Machine-learning estimates, not calculations

Compound; Symmetry; System; Functional; Result
hexagonal GaN; -; substitutional Fe impurity at the Ga site paired with a substitutional Sr impurity at the Ga site; ML-hybrid DFT (HSE06); binding energy (neutral pair from neutral constituents, energy cost of separating the pair) 0.41 eV
cubic GaAs; -; Ga vacancy paired with a F interstitial defect; ML-predicted hybrid DFT (HSE06); binding energy (V(Ga)⁻ + F(i)⁺ ⇌ (V(Ga)-F(i))⁰, energy cost of separating the pair) 1.53 eV
rutile GeO2; P42/mnm; substitutional Ag impurity at the Ge site paired with a substitutional Sr impurity at the Ge site; ML-hybrid DFT (HSE06); binding energy (neutral pair from neutral constituents, energy cost of separating the pair) 1.48 eV
beta-Si3N4; P63/m; Ta on Si's site next to interstitial Mn; estimated hybrid DFT (HSE06); binding energy (Ta(Si)⁺ + Mn(i)⁰ ⇌ (Ta(Si)-Mn(i))⁺, energy cost of separating the pair) 0.83 eV